# Approximate values from a learned model for known or invented materials (not simulated directly)

[ML-HSE06] Cd10Se2S3O5(111) surface (P212121, #19), from the bulk band edges: valence band maximum below the vacuum level = 6.27 eV
[ML-HSE06 + spin-orbit coupling] Cd0.875Mg0.125S0.8125Se0.1875/ZnTe heterojunction grown on ZnTe(001) (remark: this method failed a lab check): VBO (Cd0.875Mg0.125S0.8125Se0.1875 − ZnTe) = -1.17 eV
[an ML model of a dielectric-dependent hybrid + spin-orbit coupling] LaxBi1−xYO3 (x = 0.5)/LaInO3 heterojunction grown on GdScO3(001) (remark: this method failed a lab check): CBO (LaInO3 − La0.5Bi0.5YO3) = 0.16 eV
[ML-r²SCAN] Ga2Se3 (gallium(III) selenide) (Cc, #9), (010) surface: valence band maximum below the vacuum level = 5.78 eV
[ML-r²SCAN] face-centered cubic lithium, dilute limit of Ge doping: solution enthalpy referenced to the pure solute element = -1.27 eV
[ML-r²SCAN] glassy 58GeO2·42SnO2 (remark: a learned potential made the glass): static k value = 10.0
[ML-HSE06] GdTaO4 (gadolinium tantalate) (I4122, #98), (213) surface, from the bulk band edges: valence band maximum below the vacuum level = 8.32 eV
[ML-PBEsol] SrLu2O4 (strontium lutetium oxide) (Pmmn, #59): bulk modulus B_0 = 119 GPa
[ML-r²SCAN] Cs2NaP3O9 (P213, #198): enthalpy of formation = -2.43 eV per atom
[ML-r²SCAN+rVV10] Ru(0001)/bismite-structured Bi2O3(010) (remark: this method failed a lab check): work of separation = 1.21 J/m^2
[ML-r²SCAN] Ta5GaGe2(312) surface (I4/mcm, #140): vacuum work function = 4.18 eV
[ML-r²SCAN] NbCo2Pd (P4/mmm, #123): enthalpy of formation = -0.09 eV per atom
[ML-r²SCAN with HSE06 band edges] YSc2N3 (P-3m1, #164), substitutional magnesium on the scandium site (Mg_Sc) (remark: further charges may be stable): (−/0) level relative to the valence band maximum = 0.00 eV
[ML-r²SCAN with HSE06's shift] amorphous Te41Si23Se36 (remark: a learned potential made the glass; this method failed a lab check): estimated optical gap E_opt from Tauc extrapolation = 1.20 eV
[ML-r²SCAN] Fr2Sr2(GeO3)3 (I213, #199): electronic contribution to the dielectric constant = 3.02
[ML-r²SCAN] PuBeAl4(101) surface (Pmma, #51): surface energy = 1.36 J/m^2
[ML-r²SCAN] LaSc2Tl6Bi3S12 (P-1, #2): enthalpy of formation = -1.04 eV per atom
[ML-r²SCAN with hybrid band edges] SiGe3 channel with a BexMg1−xO (x = 0.7) dielectric (remark: a learned potential made the glass; this method failed a lab check): electron tunneling barrier = 3.14 eV
[ML-HSE06 + spin-orbit coupling] In0.6875Al0.0625Ga0.25P0.625Sb0.375/InxAl1−xAs (x = 0.875) heterojunction grown on InP(001) (remark: this method failed a lab check): CBO (In0.875Al0.125As − In0.6875Al0.0625Ga0.25P0.625Sb0.375) = -0.44 eV
[ML-r²SCAN+rVV10 with HSE06 band edges] Nb2CS2–1L-PtTe2 interface (remark: this method failed a lab check): electron Schottky barrier = 1.02 eV
[ML-HSE06] glassy Ge36As19Se45 (remark: a learned potential made the glass): estimated E_g (without band tails) = 1.82 eV
[ML-r²SCAN+rVV10] Cu2Ti2O5(021) surface (P2, #3): valence band maximum below the vacuum level = 5.44 eV
[ML-r²SCAN] Si4Ni(10-3) surface (P21/m, #11): vacuum work function = 4.75 eV
[ML-r²SCAN] largely disordered IrRh in contact with HfSiO4, with 7 interfacial O atoms per nm² (remark: a learned potential made the glass): ideal work of separation with unrelaxed surfaces = 0.92 J/m^2
[ML-PBEsol+U] Th2AsON (P21, #4) (remark: without LO-TO splitting): ω_max(Γ) = 552 cm⁻¹
[ML-r²SCAN+rVV10] Mg3O2Te (P3, #143): enthalpy of formation = -2.18 eV per atom
[ML-r²SCAN+rVV10] Ag3PdPb2Cl7F2 (P1, #1): bulk modulus B_0 = 32.4 GPa
[ML-PBEsol] Bi2Ga4O9(10-10) surface (P-3c1, #165): surface energy = 0.72 J/m^2
[ML-r²SCAN] ErAs on Ge(111): interfacial energy σ = 0.62 J/m^2
[ML-r²SCAN] glassy 37.9Ta2O5·38.6ZrO2·23.4HfO2 (remark: a learned potential made the glass): static k value = 19.9
[ML-r²SCAN+rVV10 with HSE06 band edges] trigonal MgI2(0001)/tetragonal SrAu2O4(100) stack: VBO (MgI2 − SrAu2O4) = -0.08 eV
[ML-r²SCAN] Hf3TaN2 (P-3m1), (20-21) surface: vacuum work function = 3.64 eV